ML-r²SCAN with HSE06 band edges gives BP(001) contacted by PdGa (remark: this method failed a lab check) an n-type Schottky barrier of 1.3 eV.